Ba3Ag13Sn3Ir4 in P4mm | ML-PBEsol + SOC | resistivity at 300 K: 38.1 μΩ cm
CuPSe in Pmn21 | ML-PBEsol | resistivity at 300 K: 33.5 μΩ cm
Nd6Th4Nb15Si20 in P2/m | ML-PBEsol | resistivity at 300 K: 94 μΩ cm
Y4Ga2Te in C2/m | ML-r2SCAN | resistivity at 300 K: 103 μΩ cm
Al2Ge in P-62m | ML-r2SCAN | resistivity at 300 K: 10.7 μΩ cm
EuC6 in P63/mmc | ML-PBEsol | resistivity at 300 K: 19.9 μΩ cm
Zr2PbC in P63/mmc | ML-r2SCAN | resistivity at 300 K: 16.8 μΩ cm
NbFeNiAs in P42/mmc | ML-r2SCAN | resistivity at 300 K: 55 μΩ cm
VAu2 in Cmcm | ML-r2SCAN | resistivity at 300 K: 40.6 μΩ cm
Nd2CdGe2 in P4/mbm | ML-r2SCAN | resistivity at 300 K: 53 μΩ cm
LuAgP in P-62m | ML-r2SCAN | resistivity at 300 K: 58 μΩ cm
ZrSc3P4Rh12 in P42nm | ML-r2SCAN | resistivity at 300 K: 48 μΩ cm
WAl14 in P42/mnm | ML-r2SCAN | resistivity at 300 K: 30.5 μΩ cm
AgPb3 in Pm-3m | ML-PBEsol + SOC | resistivity at 300 K: 26.0 μΩ cm
Y3Sb2Te in P-3m1 | ML-r2SCAN | resistivity at 300 K: 22.1 μΩ cm
Hf3Ni3Mo8Ru in Cc | ML-r2SCAN | resistivity at 300 K: 73 μΩ cm
Zr2InN in P63/mmc | ML-r2SCAN | resistivity at 300 K: 29.4 μΩ cm
Rh4Mg3Al in Im-3m | ML-PBEsol | resistivity at 300 K: 4.10 μΩ cm
Fe2Pd5 in C2/c | ML-r2SCAN | resistivity at 300 K: 10.6 μΩ cm
Mg4Sc7Ag5Sb2Pt in C2/m | ML-PBEsol | resistivity at 300 K: 74 μΩ cm
NbNi2 in P6/mmm | ML-PBEsol | resistivity at 300 K: 13.6 μΩ cm
In4Bi8Rh2Pb in R3m | ML-PBEsol | resistivity at 300 K: 90 μΩ cm
Ti3N2 in P-3m1 | ML-r2SCAN | resistivity at 300 K: 38.0 μΩ cm
VRe4N3 in Cm | ML-PBEsol | resistivity at 300 K: 23.2 μΩ cm